Output of a DFT surrogate for materials that may not exist (not simulated directly):

When Al6Ga6Si6Ni5O35 (P1, No. 1) is calculated with ML-DD-r2SCANH with spin-orbit coupling, the predicted band gap is 6.38 eV.
When Mn2SiGeO8 (C2/m) is calculated with ML-HSE06, the predicted band gap is 2.48 eV.
When HgSe6S2 (C2) is calculated with ML-HSE06, the predicted band gap is 1.81 eV.
When Li3AgS2 (lithium silver sulfide) (Ibam, No. 72) is calculated with ML-G0W0 with spin-orbit coupling, the predicted band gap is 3.81 eV.
We ran ML-HSE06 on RbKNa2I4 (rubidium potassium sodium iodide) (P2/m, No. 10) and found that its predicted band gap is 4.74 eV.
When KCsMgB2O5 (P-1) is calculated with ML-HSE06, the predicted band gap is 5.64 eV.
We ran ML-HSE06 on Bi3NbO7 (bismuth niobium oxide) (P-1, No. 2) and found that its predicted band gap is 3.45 eV.
When Sr2Al2SnGe4Sb4 (Cc, No. 9) is calculated with ML-HSE06, the predicted band gap is 0.68 eV.
When BiGaS2 (P2/c) is calculated with ML-HSE06, the predicted band gap is 0.00 eV.
When RbLiO (P4/nmm) is calculated with ML-G0W0 with spin-orbit coupling, the predicted band gap is 4.98 eV.
When In5CoS8 (I-4) is calculated with ML-HSE06, the predicted band gap is 1.59 eV.
We ran ML-HSE06 on Ag2NiSnS4 (silver nickel tin sulfide) (C2, No. 5) and found that its predicted band gap is 1.37 eV.
When InGaCuAuSe4 (P1, No. 1) is calculated with ML-DD-RSH-CAM, the predicted band gap is 1.56 eV.
We ran ML-HSE06 on C14H10ClN3O3S (P-1, No. 2) and found that its predicted band gap is 3.15 eV.
When CaPt7Se16O40 (P-1, No. 2) is calculated with ML-HSE06+D3, the predicted band gap is 2.67 eV.
We ran ML-HSE06 on Ca2Nb2O7 (P-1) and found that its predicted band gap is 5.51 eV.
We ran ML-HSE06 on Na5SnP3 (P21/c) and found that its predicted band gap is 1.70 eV.
We ran ML-HSE06 on Cs5IO6 (C2/m, No. 12) and found that its predicted band gap is 3.27 eV.
We ran ML-HSE06 on Sr2La4MnZnSe10 (I-42d, No. 122) and found that its predicted band gap is 2.44 eV.
We ran ML-HSE06 on PtSc6S4 (Cmcm) and found that its predicted band gap is 0.00 eV.
When HfV2MoO10 (hafnium vanadium molybdenum oxide) (Pc, No. 7) is calculated with ML-HSE06, the predicted band gap is 3.67 eV.
When TiSeS (P21/m) is calculated with ML-HSE06, the predicted band gap is 0.18 eV.
We ran ML-HSE06 on K2Hf2O5 (potassium hafnium oxide) (P-1, No. 2) and found that its predicted band gap is 5.47 eV.
When intermetallic Ni5Rh2Pt2 (C2/m, No. 12) is calculated with ML-HSE06, the predicted band gap is 0.00 eV.
We ran ML-HSE06 on K2HfO3 (potassium hafnium oxide) (Cmc21, No. 36) and found that its predicted band gap is 5.11 eV.
When Sr8Pd23TiO32 (strontium palladium titanium oxide) (I-4m2, No. 119) is calculated with ML-HSE06, the predicted band gap is 0.00 eV.
When Ti3Sn2W2O16 (titanium tin tungsten oxide) (Aea2, No. 41) is calculated with ML-HSE06, the predicted band gap is 3.12 eV.
When Fe(SeO4)(OLi) (P21/c, No. 14) is calculated with ML-HSE06+D3, the predicted band gap is 3.99 eV.
When Rb2HfSe3 (rubidium hafnium selenide) (C2/c, No. 15) is calculated with ML-HSE06, the predicted band gap is 2.53 eV.
When barium gallate (P63, No. 173) is calculated with ML-G0W0 with spin-orbit coupling, the predicted band gap is 5.72 eV.
When Na2BiTaO6 (Fm-3m) is calculated with ML-HSE06, the predicted band gap is 2.66 eV.
When MgNi3CoO6 (magnesium nickel cobalt oxide) (C2, No. 5) is calculated with ML-HSE06, the predicted band gap is 1.92 eV.